Estimates from a network trained on simulations for real and hypothetical materials (not simulated directly).

BaCu₂S₂(100) with a Ba₂PdF₆(100) overlayer by ML-r2SCAN+rVV10 (remark: this method failed a lab check) -> work of interfacial separation 1.00 J/m²
Ge₄As₂Te₇(0001) with a PtAs₂(110) overlayer by ML-r2SCAN+rVV10 (remark: this method failed a lab check) -> work of interfacial separation 0.64 J/m²
Im-3m V(110) on Pm-3m KZnF3(100) by ML-r2SCAN+rVV10 (remark: this method failed a lab check) -> work of interfacial separation 1.79 J/m²
P212121 BaSiO3(001) on P63mc BeO(11-20) by ML-r2SCAN+rVV10 (remark: this method failed a lab check) -> work of interfacial separation 0.97 J/m²
CaCrO₄(100) with a Pd(111) overlayer by ML-r2SCAN+rVV10 (remark: this method failed a lab check) -> work of interfacial separation 0.83 J/m²
CuInS₂(101) with a ZrW₂(110) overlayer by ML-r2SCAN+rVV10 (remark: this method failed a lab check) -> work of interfacial separation 3.35 J/m²
HfGeTe₄(010) with a NaF(100) overlayer by ML-r2SCAN+rVV10 (remark: this method failed a lab check) -> work of interfacial separation 0.16 J/m²
ThGe(100) with a Pd₄S(100) overlayer by ML-r2SCAN+rVV10 (remark: this method failed a lab check) -> work of interfacial separation 3.60 J/m²